compound & symmetry & case & method & depth of the defect's deepest level from the nearer band edge [eV] \\
\hline
K$_2$PdSi$_5$S$_{12}$ & P4/nbm & P-for-S substitution & ML-r²SCAN, against HSE06's band edges & 1.22 \\